Surrogate-model predictions

| Formula | Functional | Remark | Result |
|---|---|---|---|
| Fm-3m Pt(100) on Pm-3m TlBr(100) | ML-estimated r2SCAN+rVV10 | this method failed a lab check: work of separation | work per unit area to separate the interface into two free surfaces 0.98 J/m2 |
| CoGa3(111) covered by TaRu(111) | ML-estimated r2SCAN+rVV10 | - | work per unit area to separate the interface into two free surfaces 4.07 J/m2 |
| Gd3BiO3(100) covered by NbO(100) | ML-estimated r2SCAN+rVV10 | this method failed a lab check: work of separation | work per unit area to separate the interface into two free surfaces 2.14 J/m2 |
| Bi2TeO6(010) covered by CuCl(110) | ML-estimated r2SCAN+rVV10 | - | work per unit area to separate the interface into two free surfaces 0.26 J/m2 |
| CuInTe2(001) covered by PtGe2(110) | ML-estimated r2SCAN+rVV10 | this method failed a lab check: work of separation | work per unit area to separate the interface into two free surfaces 1.1 J/m2 |
| Sr2Ge(010) covered by CuAl(10-1) | ML-estimated r2SCAN+rVV10 | this method failed a lab check: work of separation | work per unit area to separate the interface into two free surfaces 1.84 J/m2 |
| F-43m NiMnSb(100) on I41/amd YSi2(001) | ML-estimated r2SCAN+rVV10 | - | work per unit area to separate the interface into two free surfaces 3.74 J/m2 |
| ZrH2(101) covered by TaC(100) | ML-estimated r2SCAN+rVV10 | - | work per unit area to separate the interface into two free surfaces 1.94 J/m2 |
| RuP2(010) covered by LaPb3(110) | ML-estimated r2SCAN+rVV10 | this method failed a lab check: work of separation | work per unit area to separate the interface into two free surfaces 1.88 J/m2 |
| ZnRh2O4(111) covered by RbDyO2(0001) | ML-estimated r2SCAN+rVV10 | - | work per unit area to separate the interface into two free surfaces 1.31 J/m2 |
| YPtSb(100) covered by VN(100) | ML-estimated r2SCAN+rVV10 | this method failed a lab check: work of separation | work per unit area to separate the interface into two free surfaces 1.55 J/m2 |
| P-4m2 Ga2AsP(100) [zincblende (110)] on C2/m Y2Si2O7(110) | ML-estimated r2SCAN+rVV10 | - | work per unit area to separate the interface into two free surfaces 0.7 J/m2 |
| OsP2(001) covered by RbHoO2(0001) | ML-estimated r2SCAN+rVV10 | - | work per unit area to separate the interface into two free surfaces 0.48 J/m2 |
| Tb(10-11) covered by Nb(100) | ML-estimated r2SCAN+rVV10 | - | work per unit area to separate the interface into two free surfaces 2.91 J/m2 |
| V(110) on TiB(210) | ML-estimated r2SCAN+rVV10 | this method has passed no lab check, and failed one on pairs that react | reversible work per unit area to separate the interface into two free surfaces 4.79 J/m2 |
| SnSb2Te4(0001) covered by Ti5Si3(0001) | ML-estimated r2SCAN+rVV10 | this method failed a lab check: work of separation | work per unit area to separate the interface into two free surfaces 2.16 J/m2 |
| TaN(10-10) [P-6m2] covered by Nb6C5(11-1) | ML-estimated r2SCAN+rVV10 | - | work per unit area to separate the interface into two free surfaces 2.51 J/m2 |
| P-62m Pt2Ge(10-11) on Fm-3m MgO(100) | ML-estimated r2SCAN+rVV10 | this method failed a lab check: work of separation | work per unit area to separate the interface into two free surfaces 0.94 J/m2 |
| Ru(0001) on BeAl2O4(100) | ML-estimated r2SCAN+rVV10 | this method failed a lab check: a work of adhesion's change between two substrates | reversible work per unit area to separate the interface into two free surfaces 1.69 J/m2 |
| Mo2N(101) covered by Cu3Ge(100) | ML-estimated r2SCAN+rVV10 | - | work per unit area to separate the interface into two free surfaces 3.84 J/m2 |
| NaI(110) covered by cubic TaN(100) | ML-estimated r2SCAN+rVV10 | this method failed a lab check: work of separation | work per unit area to separate the interface into two free surfaces 0.44 J/m2 |
| cubic C(100) covered by Cu3Au(100) | ML-estimated r2SCAN+rVV10 | this method failed a lab check: work of separation | work per unit area to separate the interface into two free surfaces 4.01 J/m2 |
| Mg(10-10) covered by TiRu(100) | ML-estimated r2SCAN+rVV10 | - | work per unit area to separate the interface into two free surfaces 3.45 J/m2 |
| Pt2Si(112) covered by Ti5Se4(100) | ML-estimated r2SCAN+rVV10 | - | work per unit area to separate the interface into two free surfaces 1.33 J/m2 |
| WS2(0001) covered by CaIn2P2(10-10) | ML-estimated r2SCAN+rVV10 | - | work per unit area to separate the interface into two free surfaces 0.32 J/m2 |
| RbI(100) covered by Nb2GaC(0001) | ML-estimated r2SCAN+rVV10 | this method failed a lab check: work of separation | work per unit area to separate the interface into two free surfaces 0.64 J/m2 |
| TbTe(100) covered by TaC(100) | ML-estimated r2SCAN+rVV10 | - | work per unit area to separate the interface into two free surfaces 1.19 J/m2 |
| hexagonal MoTe2(0001) covered by LiI(100) | ML-estimated r2SCAN+rVV10 | - | work per unit area to separate the interface into two free surfaces 0.25 J/m2 |
| LaB6(111) covered by PtCoO2(0001) | ML-estimated r2SCAN+rVV10 | - | work per unit area to separate the interface into two free surfaces 4.87 J/m2 |
| TiGa3(101) covered by WTe2(001) | ML-estimated r2SCAN+rVV10 | - | work per unit area to separate the interface into two free surfaces 0.8 J/m2 |
| LaCuOSe(102) covered by Bi2OS2(001) | ML-estimated r2SCAN+rVV10 | - | work per unit area to separate the interface into two free surfaces 0.73 J/m2 |
| Ni(111) on Li-ended LiAlO2(101) | ML-estimated r2SCAN+rVV10 | this method failed a lab check: a work of adhesion's change between two substrates | reversible work per unit area to separate the interface into two free surfaces 0.82 J/m2 |